Approximate values: calculated results with some random noise added.

For the segregation energy E_seg from the In0.5Ga0.5As interior of F_i at the In0.5Ga0.5As/InP(001) heterointerface (1.43·10¹⁴ at./cm²), approximate HSE06 yields -0.10 eV.
For N on C's site next to P on C's site in C (Fd-3m), the complex binding energy (neutral pair from neutral constituents, > 0 is attractive) expected from approximate HSE06 is 2.7 eV.
If you need the charge-state transition level (+4/+3) referenced to the VBM for a nearest-neighbor C_O–Ga_Al pair in sapphire (Al2O3) (remark: C_O–Ga_Al(+4) may not be converged), approximate HSE06 gives 1.3 eV.
For interfacial Sc occupying Al or Ga lattice sites in the AlAs/GaAs(001) heterostructure (1.56·10¹⁴ at./cm²), the segregation energy E_seg from the GaAs interior at the approximate r2SCAN level of theory is about -0.05 eV.
Going by approximate r2SCAN, the metastable charge-state transition level (0/-1) referenced to the VBM for a nearest-neighbor C_O–Ga_Zr pair in monoclinic ZrO2 (P21/c) should be about 3.18 eV.
Using approximate HSE06+SOC, we find that the conduction-band edge of AlAs above that of In0.3125Al0.6875As0.5P0.5 for the interface of In0.3125Al0.6875As0.5P0.5 with AlAs on GaAs(001) is -0.35 eV.
With approximate HSE06, the Em (3D) for H migration by the interstitial mechanism in BN (F-43m, zinc-blende, charge -1) is about 1.67 eV.
We report the approximate HSE06 E(dopant in In0.5Al0.5As) − E(dopant in In0.5Ga0.5As) for Cu_i at the In0.5Al0.5As/In0.5Ga0.5As(001) heterointerface (1.44·10¹⁴ at./cm²) as 0.18 eV.
Density functional theory with approximate r2SCAN+rVV10 with HSE06 band edges puts the valence-band edge of MgGeN2 above that of Pb3O4 for Pb3O4 (100) (Pbam) covered by MgGeN2 (100) (Pna21) at 0.92 eV.
Checked the approximate HSE06 Em (3D) for diffusion of phosphorus-site selenium via phosphorus vacancies in gallium phosphide (GaP) (q = +2) (remark: The guest and the vacancy have formal charges of one sign, so they may repel, and be kept together only by the definition; The lowest form's or the saddle's largest moves, in the smaller cell and then in HSE06, add up to over 0.8 Å, so HSE06's value is less sure) and got 2.9 eV.
